{"compound": "Ga4Ge4Ir7Au", "space_group": "#139", "method": "ML-r²SCAN", "LSPR quality factor −ε′/ε″ (λ = 633 nm)": 0.1}
{"compound": "cubic HfC(100) on a trirutile ZnSb2O6(100) substrate", "method": "ML-r²SCAN+rVV10 with HSE06 band edges", "remark": "this method failed a lab check", "barrier height ΦBp [eV]": 3.1}
{"compound": "Fe4Co3Ge4Au", "space_group": "R-3m", "method": "ML-r²SCAN", "cohesive energy per atom with spin-orbit coupling (SOC) [eV/atom]": 4.2}
{"compound": "Ba3Sn4Bi", "space_group": "#140", "method": "ML-r²SCAN", "unscreened Drude plasma frequency ħω_p [eV]": 1.8}
{"compound": "MgZnCdSe3", "space_group": "P-1", "method": "ML-r²SCAN+rVV10", "average phonon wavenumber [cm^-1]": 155}
{"compound": "BaRhTaO6", "space_group": "#12", "method": "ML-r²SCAN", "average phonon wavenumber [cm^-1]": 340}
{"compound": "K2RbUTe4", "space_group": "#10", "method": "ML-r²SCAN+rVV10", "VB1–VB2 splitting in the spin channel of the VBM [eV]": 0.06}
{"compound": "Y2Pd4InAl", "space_group": "#164", "method": "ML-r²SCAN", "second-order elastic constant C44 [GPa]": 36}
{"compound": "Ti2HfN", "space_group": "#74", "method": "ML-r²SCAN", "ρ_calc [g/cm3]": 8.0}
{"compound": "BaHgS2", "space_group": "#26", "system": "antisite mercury on the barium sublattice, Δμ at the growth limit of lowest defect ΔHf", "method": "ML-r²SCAN+rVV10 with HSE06 band edges", "remark": "further charges may be stable", "formation energy E_f of the defect with charge -1 for a Fermi level at the top of the valence band [eV]": 2.8}
{"compound": "K4RaAs2", "space_group": "R-3m", "method": "ML-r²SCAN", "in-plane (ab) electron effective mass [mₑ]": 0.19}
{"compound": "Mg(IO3)2 (magnesium iodate)", "space_group": "#4", "method": "ML-r²SCAN", "hole Fröhlich coupling constant": 5}